Estimates from a network trained on simulations for known or invented materials (not simulated directly).

Q: What does ML-r²SCAN+rVV10 give for a film of cubic AlAs(110) on cubic ScNiBi(110) (remark: this method failed a lab check)?
A: The work of interfacial separation is 1.45 J m⁻².

Task: estimate the ML-DFT-HSE06 result for TaPO<sub>5</sub> in P-4m2, tetragonal.
Answer: estimated electronic band gap 4.87 eV